Estimates, from a fitted model

Columns: ML-estimated heat of formation [eV/atom]; ML-estimated melting point T_m [K]; ML-estimated thermal conductivity k [W/(m K)]; ML-estimated volume per atom [Å³]
Mo₅Tm₂O₁₃ is -2.58 1826 4.00 11.9
Gd2NiO4 is -3.02 2153 2.97 12.4
SnSc₃SrF₁₅ is -3.85 1208 2.15 15.2
Cd₃Te₂Cl₂ is -0.82 908 0.64 29
MoH₆ is 0.20 317 9.5 7.7
Zr₂Sb is -0.81 2195 10.3 22
CsP3 is -0.38 838 1.70 32
Mg₃H₆Pt₂Se₁₀ is -0.52 789 1.60 19.1